Surrogate-model predictions

compound; theory; remark; work of separation [J/m²]
cubic LaMg2(110) on top of cubic CsF(100); surrogate r2SCAN+rVV10; this method failed a lab check: work of separation; 0.58
Fm-3m ThP(100) on Fm-3m AgBr(100); surrogate r2SCAN+rVV10; this method failed a lab check: work of separation; 1.5
tetragonal VNi3(112) on top of orthorhombic RuGa2(010); surrogate r2SCAN+rVV10; this method failed a lab check: work of separation; 3.89
tetragonal CuInSe2(101) on top of tetragonal Cu2ZnGeSe4(101); surrogate r2SCAN+rVV10; -; 1.4
hexagonal PtSn(10-10) on top of body-centered tetragonal In(110); surrogate r2SCAN+rVV10; -; 1.6
Pnma ZrGe(001) on I-42d AgAlSe2(101); surrogate r2SCAN+rVV10; this method failed a lab check: work of separation; 1.16
cubic V3Si(111) on top of orthorhombic YSi(010); surrogate r2SCAN+rVV10; -; 2.39
orthorhombic Nb5B6(010) on top of cubic HfB12(100); surrogate r2SCAN+rVV10; -; 4.88
berlinite-structured AlPO4(10−12)–Na(110) interface; surrogate r2SCAN+rVV10; this method failed a lab check: a work of adhesion's change between two substrates; 0.85
X2 oxyorthosilicate-structured Y2SiO5(001)–Au(111) interface; surrogate r2SCAN+rVV10; this method failed a lab check: a work of adhesion's change between two substrates; 0.78
Pnma Sb2S3(100) on Fm-3m Li2Te(111); surrogate r2SCAN+rVV10; -; 0.3
P4/nmm LaSF(101) on Fddd Sc2Te3(001); surrogate r2SCAN+rVV10; -; 0.67